Output of a DFT surrogate for materials that may not exist

1. Ru₂Si₂O₉ in P1, triclinic: ML-r2SCAN+rVV10 mean electron mass 3.9 m_e
2. PtGe₂O₄ in Cm, monoclinic: ML-r2SCAN+rVV10 shear modulus 48.8 GPa
3. TlAl₁₅Sn₈O₃₂(010) surface in P1, triclinic, from the bulk band edges: ML-HSE06 hybrid DFT ionization energy 6.23 eV
4. PbK2(HSbO3)3 in P21: ML-r2SCAN+U shear modulus 16.1 GPa